Output of a DFT surrogate for materials that may not exist.

formula & space group & case & method & result \\
\hline
ZrSe & P$\bar{6}$2m & - & ML-r2SCAN, quasi-harmonic to first order & r2SCAN-calculated average linear thermal expansivity at T = 300 K 8.7 ×10⁻⁶ K⁻¹ \\
SrB$_2$S$_4$ & Cc & $\mathrm{V_{S}}^{0}$, S-rich & ML-r2SCAN & E$_f$ 3.01 eV \\